Neural-network predictions for possibly hypothetical materials (not first-principles results).

compound	method	remark	ideal work of separation (W_sep) [J m-2]
R-3m Al4C3(0001) on Ia-3 Y2O3(110)	ML-r²SCAN+rVV10	this method failed a lab check	1.16
α-AlAsO4(0001) on top of tetragonal InGaSb2(100) [zincblende (110)]	ML-r²SCAN+rVV10	this method failed a lab check	0.67
tetragonal Cs2HgO2(001) on top of cubic CuCl(110)	ML-r²SCAN+rVV10	this method failed a lab check	0.19
orthorhombic La3TaO7(001) on top of orthorhombic SrSnO3(010)	ML-r²SCAN+rVV10	this method failed a lab check	2.24
orthorhombic CuSbS2(100) on top of hexagonal CdSe(0001)A	ML-r²SCAN+rVV10	this method failed a lab check	0.50
cubic TiCoSb(100) on top of orthorhombic PdP2O6(010)	ML-r²SCAN+rVV10	this method failed a lab check	1.43
Fm-3m Rb2SnCl6(100) on Pm-3m BaZrO3(100)	ML-r²SCAN+rVV10	this method failed a lab check	0.38
orthorhombic SrSnO3(010) on top of cubic Co2MnGa(100), coincidence cell 2	ML-r²SCAN+rVV10	this method failed a lab check	3.16
orthorhombic Bi2SiO5(110) on top of orthorhombic Ru5Si3(010)	ML-r²SCAN+rVV10	this method failed a lab check	1.91
double perovskite Ca3WO6(010) on top of cubic CaTe(100)	ML-r²SCAN+rVV10	this method failed a lab check	0.90
fcc Au(111) on top of cubic RbHgF3(110)	ML-r²SCAN+rVV10	this method failed a lab check	0.79
R-3m NaYS2(10-14) on F-43m BeSe(100)	ML-r²SCAN+rVV10	this method failed a lab check	0.94
cubic BaS(100) on top of rhombohedral Al2O3(01-12)	ML-r²SCAN+rVV10	this method failed a lab check	0.75
cubic Pd3Sn(111) on top of rhombohedral RbErO2(0001)	ML-r²SCAN+rVV10	this method failed a lab check	0.49
monoclinic ZrSe3(001) on top of trigonal ZrSe2(0001)	ML-r²SCAN+rVV10	this method failed a lab check	0.30
I222 Ag2BaSnS4(010) on P63mc CdSe(10-10)	ML-r²SCAN+rVV10	this method failed a lab check	0.48
SiO2(001) (P41212) on top of trigonal Te(10-10)	ML-r²SCAN+rVV10	this method failed a lab check	0.83
cubic KMgF3(110) on top of hexagonal Ti(0001), coincidence cell 2	ML-r²SCAN+rVV10	this method failed a lab check	1.62
cubic Ir(110) on top of tetragonal ZnGeAs2(101)	ML-r²SCAN+rVV10	this method failed a lab check	3.21
I41/amd Sn(110) on Pnma PdGe(011), fit 3	ML-r²SCAN+rVV10	this method failed a lab check	1.55
Fd-3m HfMo2(100) on Fd-3m ZnAl2O4(110)	ML-r²SCAN+rVV10	this method failed a lab check	2.94
P-62m Pt2Ge(11-21) on I-42d CuGaS2(101)	ML-r²SCAN+rVV10	this method failed a lab check	1.34
fcc Pt(111) on top of orthorhombic BaTiO3(010)	ML-r²SCAN+rVV10	this method failed a lab check	1.17
α-Ta(110) on top of hexagonal Ru2B3(10-12)	ML-r²SCAN+rVV10	this method failed a lab check	5.43